Task: estimate the ML-HSE06 + spin-orbit coupling result for Zn0.75Mg0.25Se0.25Te0.75/Hg0.125Cd0.875Se on CdSe(001) (remark: this method failed a lab check).
Answer: conduction-band offset (Hg<sub>0.125</sub>Cd<sub>0.875</sub>Se minus Zn<sub>0.75</sub>Mg<sub>0.25</sub>Se<sub>0.25</sub>Te<sub>0.75</sub>) -1.27 eV

Q: What does ML-r²SCAN give for a pair of Y_Au and Au_Y antisite defects in Au<sub>2</sub>YSr (space group Cmcm, no. 63) (charge: 0)?
A: The energy required to interchange two atoms on nearby lattice sites is 2.23 eV.